ML-DFT-r2SCAN gives a neutral Se vacancy in CuAlCr4Se8 (space group F-43m) (Se-rich) a change of net moment of 1.35 μB.
ML-DFT-r2SCAN gives a neutral Cr monovacancy (VCr) in chromium phosphide CrP2 (space group #12) (Cr-rich limit) a change of net moment of 0.00 μB.
ML-DFT-r2SCAN gives a neutral Cu monovacancy (VCu) in intermetallic CoCu (space group #62) (Cu-rich limit) a change of net moment of 0.71 μB.
ML-r2SCAN+rVV10 gives a neutral C monovacancy (VC) in Al4C2SeS (space group #156) (C-rich limit) a change of net moment of 0.00 μB.
ML-DFT-r2SCAN predicts that a neutral Y vacancy in YZn2C2 (space group I4/mmm) (Y-rich) has a change of net moment of 0.00 μB.
ML-DFT-r2SCAN predicts that a neutral O monovacancy (VO) in europium strontium oxide EuSr4O5 (space group #12) (O-rich limit) has a change of net moment of 0.12 μB.
ML-DFT-r2SCAN predicts that a neutral Na monovacancy (VNa) in sodium lithium scandium sulfide NaLi2Sc3S6 (space group #12) (Na-rich limit) has a change of net moment of 0.34 μB.
ML-DFT-r2SCAN gives a neutral Zr vacancy in Zr5Ru4Si4 (space group I4/m) (Zr-rich) a change of net moment of 0.00 μB.
ML-r2SCAN+U gives a neutral Mg monovacancy (VMg) in magnesium copper oxide MgCu2O4 (space group #88) (Mg-rich limit) a change of net moment of 1.65 μB.
ML-DFT-r2SCAN gives a neutral Sn monovacancy (VSn) in intermetallic MnAlSn (space group #129) (Sn-rich limit) a change of net moment of 0.09 μB.
ML-DFT-r2SCAN gives a neutral Y monovacancy (VY) in yttrium bismuth sulfide YBiS4 (space group #15) (Y-rich limit) a change of net moment of 0.90 μB.
ML-r2SCAN+U predicts that a neutral Bi monovacancy (VBi) in strontium bismuth cobalt selenide SrBiCo2Se6 (space group #123) (Bi-rich limit) has a change of net moment of -0.09 μB.
ML-DFT-r2SCAN gives a neutral Sc monovacancy (VSc) in scandium carbide Sc2C (space group #164) (Sc-rich limit) a change of net moment of 0.77 μB.
ML-DFT-r2SCAN gives a neutral Sn monovacancy (v_Sn) in tin vanadium oxide SnVO4 (space group #113) (Sn-rich limit) a change of net moment of -0.73 μB.
ML-r2SCAN+rVV10 gives a neutral Te monovacancy (VTe) in ordered SnTe0.75S0.25 (space group #2) (Te-rich limit) a change of net moment of 0.00 μB.
ML-DFT-r2SCAN predicts that a neutral Fe monovacancy (VFe) in titanium iron phosphide TiFeP (space group #62) (Fe-rich limit) has a change of net moment of 2.08 μB.
ML-DFT-r2SCAN predicts that a neutral O monovacancy (VO) in barium aluminum oxide BaAl2O6 (space group #64) (O-rich limit) has a change of net moment of -0.02 μB.
ML-DFT-r2SCAN gives a neutral Mo monovacancy (VMo) in Mo6ON (space group #155) (Mo-rich limit) a change of net moment of 0.00 μB.
ML-DFT-r2SCAN predicts that a neutral Al monovacancy (VAl) in intermetallic Mg2Ag5AlPt2 (space group #4) (Al-rich limit) has a change of net moment of 0.00 μB.
ML-DFT-r2SCAN predicts that a neutral Si monovacancy (VSi) in Ti3SiC2 (space group #194) (Si-rich limit) has a change of net moment of 0.00 μB.
ML-r2SCAN+rVV10 gives a neutral Cu monovacancy (VCu) in SnHgCu2Te3Se (space group #8) (Cu-rich limit) a change of net moment of 0.00 μB.
ML-DFT-r2SCAN gives a neutral O vacancy in Ta6Si9Ru11O52 (space group Immm) (O-rich) a change of net moment of 0.03 μB.
ML-r2SCAN+rVV10 gives a neutral S monovacancy (VS) in C2H8PbGeNS4 (space group #4) (S-rich limit) a change of net moment of -0.01 μB.
ML-DFT-r2SCAN gives a neutral Ga monovacancy (VGa) in yttrium lanthanum gallium oxide Y3La2Ga3O12 (space group #230) (Ga-rich limit) a change of net moment of 0.98 μB.
ML-DFT-r2SCAN predicts that a neutral Ir vacancy in BaIr2Y9 (space group P6/mmm) (Ir-rich) has a change of net moment of 0.01 μB.
ML-DFT-r2SCAN predicts that a neutral Sb monovacancy (VSb) in MgSb2O6 (space group #162) (Sb-rich limit) has a change of net moment of 1.01 μB.
ML-r2SCAN+rVV10 predicts that a neutral S monovacancy (VS) in tantalum sulfide TaS3 (space group #11) (S-rich limit) has a change of net moment of 0.00 μB.
ML-r2SCAN+U predicts that a neutral Ni monovacancy (VNi) in sodium nickel uranium fluoride Na2NiUF8 (space group #119) (Ni-rich limit) has a change of net moment of -1.20 μB.
ML-DFT-r2SCAN predicts that a neutral Ni monovacancy (VNi) in nickel calcium silicide Ni3CaSi6 (space group #166) (Ni-rich limit) has a change of net moment of 0.00 μB.
ML-DFT-r2SCAN predicts that a neutral Ge monovacancy (VGe) in GeTeO4 (space group #14) (Ge-rich limit) has a change of net moment of 0.01 μB.
ML-DFT-r2SCAN predicts that a neutral O vacancy in LuMnO(BO3) (space group Pccn) (O-rich) has a change of net moment of 0.01 μB.
ML-DFT-r2SCAN predicts that a neutral As monovacancy (VAs) in silver gallium arsenide Ag2Ga3As4 (space group #115) (As-rich limit) has a change of net moment of 0.00 μB.